A fitted model's guesses for real and hypothetical materials (not simulated directly).

formula & theory & remark & electron barrier from the first layer into the second [eV] \\
\hline
ZnSe$_{0.9375}$Te$_{0.0625}$/ZnS$_{0.1875}$Se$_{0.8125}$ on Si$_{0.8125}$Ge$_{0.1875}$(001) & ML-HSE06 with spin–orbit coupling & this method failed a lab check & 0.0 \\
In0.1875Al0.125Ga0.6875As/GaAs on GaSb(110) & ML-HSE06 with spin–orbit coupling & this method failed a lab check & -0.1 \\
In$_{0.3125}$Al$_{0.6875}$As$_{0.25}$P$_{0.75}$/In$_{0.75}$Ga$_{0.25}$P on In$_{0.36}$Ga$_{0.64}$As(110) & ML-HSE06 with spin–orbit coupling & this method failed a lab check & -0.3 \\
In$_{0.1875}$Al$_{0.1875}$Ga$_{0.625}$N/AlN on AlN(0001) & ML-HSE06 with spin–orbit coupling & this method failed a lab check & 1.7 \\
ZnO/Al$_{0.4375}$Ga$_{0.5625}$N on GaN(10−10) & ML-HSE06 with spin–orbit coupling & this method failed a lab check & 0.8 \\
GaAs$_{0.3125}$P$_{0.6875}$/GaP$_{0.875}$Sb$_{0.125}$ on GaAs(110) & ML-HSE06 with spin–orbit coupling & this method failed a lab check & 0.0 \\
Si/In0.8125Al0.1875As0.3125P0.6875 on GaP(110) & ML-HSE06 with spin–orbit coupling & this method failed a lab check & 0.0 \\
GaAs$_{0.6875}$Sb$_{0.3125}$/Si$_{0.3125}$Ge$_{0.6875}$ on Al$_{0.25}$Ga$_{0.75}$As(110) & ML-HSE06 with spin–orbit coupling & this method failed a lab check & -0.1 \\
AlP$_{0.25}$Sb$_{0.75}$/Hg$_{0.3125}$Mg$_{0.6875}$Se on Zn$_{0.125}$Cd$_{0.875}$Se(001) & ML-HSE06 with spin–orbit coupling & this method failed a lab check & -0.7 \\
In$_{0.5625}$Ga$_{0.4375}$As/In$_{0.4375}$Al$_{0.5625}$As$_{0.625}$P$_{0.375}$ on InP(110) & ML-HSE06 with spin–orbit coupling & this method failed a lab check & 0.7 \\
Al0.3125Ga0.6875Sb/AlSb on Al0.4375Ga0.5625Sb(001) & ML-HSE06 with spin–orbit coupling & this method failed a lab check & 0.2 \\
In$_{0.5}$Ga$_{0.5}$As$_{0.9375}$Sb$_{0.0625}$/GaP on GaAs(001) & ML-HSE06 with spin–orbit coupling & this method failed a lab check & 0.4 \\
Hg0.6875Mg0.3125Te/Hg0.25Cd0.625Mg0.125Te on CdTe(110) & ML-HSE06 with spin–orbit coupling & this method failed a lab check & 0.3 \\
In$_{0.875}$Al$_{0.125}$As$_{0.8125}$Sb$_{0.1875}$/In$_{0.8125}$Al$_{0.0625}$Ga$_{0.125}$As on InAs(001) & ML-HSE06 with spin–orbit coupling & this method failed a lab check & -0.1 \\
In$_{0.4375}$Al$_{0.5625}$As/In$_{0.5}$Al$_{0.5}$As$_{0.0625}$P$_{0.9375}$ on GaAs(001) & ML-HSE06 with spin–orbit coupling & this method failed a lab check & 0.0 \\
Zn0.375Cd0.625Se/In0.6875Al0.25Ga0.0625P on CdSe0.5Te0.5(001) & ML-HSE06 with spin–orbit coupling & this method failed a lab check & 0.2 \\
AlP/GaAs$_{0.8125}$P$_{0.1875}$ on InP(001) & ML-HSE06 with spin–orbit coupling & this method failed a lab check & 0.1 \\
Zn$_{0.5}$Cd$_{0.5}$Te/Al$_{0.3125}$Ga$_{0.6875}$Sb on InAs(110) & ML-HSE06 with spin–orbit coupling & this method failed a lab check & -0.1 \\
GaAs$_{0.625}$P$_{0.375}$/In$_{0.125}$Al$_{0.625}$Ga$_{0.25}$P on GaAs(001) & ML-HSE06 with spin–orbit coupling & this method failed a lab check & -0.3 \\
In$_{0.9375}$Ga$_{0.0625}$As/In$_{0.25}$Al$_{0.5625}$Ga$_{0.1875}$As$_{0.25}$Sb$_{0.75}$ on GaSb(110) & ML-HSE06 with spin–orbit coupling & this method failed a lab check & 1.2 \\
Mg0.125Zn0.875O/In0.125Ga0.875N on AlN(0001) & ML-HSE06 with spin–orbit coupling & this method failed a lab check & -0.2 \\
In0.375Al0.4375Ga0.1875P/Hg0.4375Zn0.5625S on GaAs0.25P0.75(110) & ML-HSE06 with spin–orbit coupling & this method failed a lab check & -0.6 \\
Al$_{0.375}$Ga$_{0.625}$Sb/In$_{0.5625}$Ga$_{0.4375}$As on In$_{0.75}$Al$_{0.25}$As(001) & ML-HSE06 with spin–orbit coupling & this method failed a lab check & -1.1 \\
In$_{0.1875}$Al$_{0.8125}$As$_{0.625}$Sb$_{0.375}$/Hg$_{0.125}$Cd$_{0.875}$S$_{0.6875}$Se$_{0.3125}$ on Ge(110) & ML-HSE06 with spin–orbit coupling & this method failed a lab check & -0.7 \\
Zn$_{0.625}$Cd$_{0.375}$Te/In$_{0.875}$Al$_{0.125}$As$_{0.5625}$Sb$_{0.4375}$ on GaSb(110) & ML-HSE06 with spin–orbit coupling & this method failed a lab check & -0.9 \\
GaAs0.1875Sb0.8125/InP on GaAs(001) & ML-HSE06 with spin–orbit coupling & this method failed a lab check & -0.3 \\
In$_{0.1875}$Al$_{0.25}$Ga$_{0.5625}$N/In$_{0.1875}$Al$_{0.625}$Ga$_{0.1875}$N on In$_{0.125}$Ga$_{0.875}$N(0001) & ML-HSE06 with spin–orbit coupling & this method failed a lab check & 0.4 \\
In0.25Ga0.75As/In0.625Al0.375P on Ge(110) & ML-HSE06 with spin–orbit coupling & this method failed a lab check & 0.4 \\
In$_{0.625}$Ga$_{0.375}$As/In$_{0.75}$Al$_{0.25}$As$_{0.125}$P$_{0.875}$ on AlAs$_{0.25}$Sb$_{0.75}$(001) & ML-HSE06 with spin–orbit coupling & this method failed a lab check & 0.7 \\
GaAs$_{0.4375}$Sb$_{0.5625}$/AlAs$_{0.25}$Sb$_{0.75}$ on In$_{0.625}$Al$_{0.375}$As(001) & ML-HSE06 with spin–orbit coupling & this method failed a lab check & 0.4 \\
In0.625Ga0.375As/In0.0625Ga0.9375As0.375Sb0.625 on Si(001) & ML-HSE06 with spin–orbit coupling & this method failed a lab check & 0.5 \\
In$_{0.5}$Ga$_{0.5}$As$_{0.8125}$P$_{0.1875}$/Si$_{0.46875}$Ge$_{0.40625}$Sn$_{0.125}$ on AlP$_{0.5}$Sb$_{0.5}$(001) & ML-HSE06 with spin–orbit coupling & this method failed a lab check & 0.1 \\